Values estimated by a neural network for real and hypothetical materials (not first-principles results)

ML-r2SCAN predicts that melt-quenched amorphous calcium zinc oxide (Zn/(Ca+Zn) = 0.4) (remark: a learned potential made the glass) has a static dielectric constant of 13.2.

ML-r2SCAN gives amorphous Ti50S31Bi19 oxide (remark: a learned potential made the glass) a static dielectric constant of 19.5.

ML-r2SCAN gives melt-quenched amorphous niobium hafnium oxide (Hf/(Nb+Hf) = 0.14) (remark: a learned potential made the glass) a static dielectric constant of 22.4.

ML-r2SCAN gives amorphous Ge40Se42Si18 (remark: a learned potential made the glass) a static dielectric constant of 15.1.

ML-r2SCAN gives melt-quenched amorphous As–Sb–Se (30 at.% As, 35 at.% Sb and 35 at.% Se) (remark: a learned potential made the glass) a static dielectric constant of 25.9.

ML-r2SCAN predicts that melt-quenched amorphous Al-Ta-O-N (cation ratio Al:Ta = 51:49, N/(N+O) = 0.31) (remark: a learned potential made the glass) has a static dielectric constant of 15.6.

ML-r2SCAN gives melt-quenched amorphous Ge–Sb–Te (41 at.% Ge, 22 at.% Sb and 37 at.% Te) (remark: a learned potential made the glass) a static dielectric constant of 34.6.

ML-r2SCAN predicts that amorphous Al36B35Co29 oxide (remark: a learned potential made the glass) has a static dielectric constant of 7.6.

ML-r2SCAN predicts that melt-quenched amorphous SiHfAlOx (Si:Hf:Al = 48:32:20) (remark: a learned potential made the glass) has a static dielectric constant of 7.9.

ML-r2SCAN gives amorphous Ga67Sn33 oxide (remark: a learned potential made the glass) a static dielectric constant of 12.7.

ML-r2SCAN gives melt-quenched amorphous Bi–Si–Se (16 at.% Bi, 7 at.% Si and 77 at.% Se) (remark: a learned potential made the glass) a static dielectric constant of 14.2.

ML-r2SCAN gives amorphous Cr oxynitride with 80% N (remark: a learned potential made the glass) a static dielectric constant of 18.4.

ML-r2SCAN predicts that melt-quenched amorphous Fe–Si–O–H (18 at.% Fe, 20 at.% Si, 24 at.% O and 38 at.% H, ρ = 2.040 g/cm³) (remark: a learned potential made the glass) has a static dielectric constant of 8.0.

ML-r2SCAN predicts that melt-quenched amorphous Si-Y-Al-O-N (cation ratio Si:Y:Al = 43:29:28, N/(N+O) = 0.29) (remark: a learned potential made the glass) has a static dielectric constant of 10.9.

ML-r2SCAN predicts that melt-quenched amorphous tellurium zirconium oxide (Te0.89Zr0.11O2) (remark: a learned potential made the glass) has a static dielectric constant of 22.2.

ML-r2SCAN gives melt-quenched amorphous Si-Al-O-N (cation ratio Si:Al = 79:21, N/(N+O) = 0.5) (remark: a learned potential made the glass) a static dielectric constant of 7.07.

ML-r2SCAN predicts that melt-quenched amorphous AlTiCaOx (Al:Ti:Ca = 59:27:14) (remark: a learned potential made the glass) has a static dielectric constant of 12.9.

ML-r2SCAN gives amorphous As29Sb14Te49Se8 (remark: a learned potential made the glass) a static dielectric constant of 29.7.

ML-r2SCAN gives melt-quenched amorphous zirconium germanium hafnium oxide (Ge/(Zr+Ge+Hf) = 0.19, Hf/(Zr+Ge+Hf) = 0.13) (remark: a learned potential made the glass) a static dielectric constant of 19.6.

ML-r2SCAN predicts that melt-quenched amorphous hafnium titanium oxide (Hf0.87Ti0.13O2) (remark: a learned potential made the glass) has a static dielectric constant of 20.2.

ML-r2SCAN gives melt-quenched amorphous SnMgOx (Sn:Mg = 75:25) (remark: a learned potential made the glass) a static dielectric constant of 13.9.

ML-r2SCAN predicts that amorphous La42Mo25Zr16B17 oxide (remark: a learned potential made the glass) has a static dielectric constant of 18.2.

ML-r2SCAN gives melt-quenched amorphous ZrSiAlOx (Zr:Si:Al = 72:18:10) (remark: a learned potential made the glass) a static dielectric constant of 17.6.

ML-r2SCAN gives melt-quenched amorphous Si-Mg-Al-La-O-N (cation ratio Si:Mg:Al:La = 51:20:16:13, N/(N+O) = 0.2) (remark: a learned potential made the glass) a static dielectric constant of 9.7.